Approximate values from a learned model.

1. CdTiN2 (space group I-42d): ML-r²SCAN m_e* 0.62 m_0
2. Sr2CdBr6 (space group P-3): ML-r2SCAN+rVV10 m_e* 0.45 m_0
3. CaHF (space group No. 129): ML-r²SCAN m_e* 0.71 m_0
4. La₂SbN (space group No. 62): ML-r2SCAN+rVV10 m_e* 0.47 m_0